Formula; Space group; Case; Method; Ionization energy [eV]
monoclinic Na2O2·8H2O(11-2); C2/c; from the bulk band edges; ML-r2SCAN; 5.4
monoclinic MgNiO3(31-2); C2/m; from the bulk band edges; ML-r2SCAN; 6.5
orthorhombic O3SrTi(010); C2221; from the bulk band edges; ML-HSE06; 6.1
Ca3PN; C2/m; (10-1) surface, from the bulk band edges; ML-r2SCAN+rVV10; 2.9